{"compound": "SiSr2", "space_group": "Pnma", "system": "(0 0 1) surface plane", "method": "ML-DFT-r2SCAN", "ionisation energy [eV]": 2.38}
{"compound": "PdCu on 6H-SiC(000-1)", "method": "ML-DFT-r2SCAN", "areal energy density of the interface [J/m2]": 0.87}